Values estimated by a neural network for known or invented materials:

We ran ML-r2SCAN on a (113)-oriented surface of Nb5RbO13 (Fmmm, orthorhombic) and found that its valence band maximum below the vacuum level is 6.68 eV.

We ran ML-r2SCAN+rVV10 on a (0001)-oriented surface of Ba2As3O9Cl (P-3, trigonal) and found that its valence band maximum below the vacuum level is 7.24 eV.

When a (10-10)-oriented surface of Ca2K2Si2O7 (P-31m, trigonal) is calculated with ML-r2SCAN, the valence band maximum below the vacuum level is 3.85 eV.

When a (110)-oriented surface of Pt3Y2Cd3O12 (Ia-3d, cubic) is calculated with ML-r2SCAN+rVV10, the valence band maximum below the vacuum level is 4.90 eV.

When a (11-1)-oriented surface of SiCBr3F3 (C2/m, monoclinic) is calculated with ML-r2SCAN, the valence band maximum below the vacuum level is 7.55 eV.

We ran ML-r2SCAN on a (001)-oriented surface of KC2N3 (Cmcm, orthorhombic) and found that its valence band maximum below the vacuum level is 5.87 eV.

When a (0001)-oriented surface of UCo2O6 (P-31m, trigonal) is calculated with ML-r2SCAN, the valence band maximum below the vacuum level is 7.18 eV.

We ran ML-r2SCAN on the (001) surface of ScGaAl2O6 (C2/c) and found that its valence band maximum below the vacuum level is 7.15 eV.

When the (010) surface of MgGaGeN3 (Cc) is calculated with ML-r2SCAN, the valence band maximum below the vacuum level is 5.51 eV.

When a (001)-oriented surface of MgBa3Si2S8 (C2/c, monoclinic) is calculated with ML-r2SCAN, the valence band maximum below the vacuum level is 5.36 eV.

We ran ML-r2SCAN on the (01-12) surface of TlBa2TaO6 (R-3m) and found that its valence band maximum below the vacuum level is 4.57 eV.

When a (210)-oriented surface of LiKSi2O5 (P21, monoclinic) is calculated with ML-r2SCAN, the valence band maximum below the vacuum level is 5.57 eV.

We ran ML-r2SCAN on a (201)-oriented surface of Al3N4H3 (P21, monoclinic) and found that its valence band maximum below the vacuum level is 4.91 eV.

When the (11-20) surface of CdBe4Se4S (R3m) is calculated with ML-r2SCAN+rVV10, the valence band maximum below the vacuum level is 6.04 eV.

We ran ML-r2SCAN+rVV10 on a (10-3)-oriented surface of Ga2ZnSe4 (P21/m, monoclinic) and found that its valence band maximum below the vacuum level is 6.02 eV.

When a (100)-oriented surface of Sc2GeTe4 (Fd-3m, cubic) is calculated with ML-r2SCAN+rVV10, the valence band maximum below the vacuum level is 4.88 eV.

We ran ML-r2SCAN+rVV10 on a (11-2)-oriented surface of UTl2Li2S4 (C2/m, monoclinic) and found that its valence band maximum below the vacuum level is 4.14 eV.

We ran ML-r2SCAN on the (01-15) surface of Zn3BePoTe3 (R3m) and found that its valence band maximum below the vacuum level is 5.20 eV.

We ran ML-r2SCAN on a (100)-oriented surface of Be2MgK6Te5Se (P21/c, monoclinic) and found that its valence band maximum below the vacuum level is 3.66 eV.

When a (100)-oriented surface of Hg2TlCl5 (P21/m, monoclinic) is calculated with ML-r2SCAN+rVV10, the valence band maximum below the vacuum level is 6.97 eV.

When a (011)-oriented surface of Mg3LiB24C4 (Immm, orthorhombic) is calculated with ML-r2SCAN, the valence band maximum below the vacuum level is 4.32 eV.

When the (11-26) surface of Na6WO6 (R-3) is calculated with ML-r2SCAN, the valence band maximum below the vacuum level is 3.49 eV.

We ran ML-r2SCAN+rVV10 on a (011)-oriented surface of ordered Ga0.25Al0.75As (C2/c, monoclinic) and found that its valence band maximum below the vacuum level is 5.47 eV.

We ran ML-r2SCAN on a (001)-oriented surface of SrGe2S5 (Cmce, orthorhombic) and found that its valence band maximum below the vacuum level is 5.65 eV.

When the (11-20) surface of InBi3O6 (R-3) is calculated with ML-r2SCAN, the valence band maximum below the vacuum level is 4.86 eV.

We ran ML-r2SCAN+rVV10 on a (20-1)-oriented surface of C4H8Cl2O (C2/c, monoclinic) and found that its valence band maximum below the vacuum level is 6.18 eV.

When a (101)-oriented surface of NbKNa2O6 (P21/c, monoclinic) is calculated with ML-r2SCAN, the valence band maximum below the vacuum level is 4.19 eV.

We ran ML-r2SCAN on a (102)-oriented surface of AgScSe2 (P21/c, monoclinic) and found that its valence band maximum below the vacuum level is 5.58 eV.

When a (100)-oriented surface of AlCd4PTe4 (P21, monoclinic) is calculated with ML-r2SCAN+rVV10, the valence band maximum below the vacuum level is 5.55 eV.

When the (010) surface of Mn3(PO4)2 (P21/c) is calculated with ML-r2SCAN+U, the valence band maximum below the vacuum level is 6.38 eV.

When a (112)-oriented surface of Al3LiAs2Te2 (P-4m2, tetragonal) is calculated with ML-r2SCAN, the valence band maximum below the vacuum level is 5.50 eV.

When a (010)-oriented surface of Sr2MgSe3 (Imm2, orthorhombic) is calculated with ML-r2SCAN+rVV10, the valence band maximum below the vacuum level is 4.93 eV.